A fitted model's guesses for known or invented materials.

ML-r2SCAN+D3 run on amorphous Ge–As–Te–S (3 at.% Ge, 12 at.% As, 56 at.% Te and 29 at.% S) (remark: a learned potential made the glass) finished: formation energy = 0.04 eV/atom
ML-r²SCAN run on amorphous La49Sb37Ta14 oxide (remark: a learned potential made the glass) finished: formation energy = -2.85 eV/atom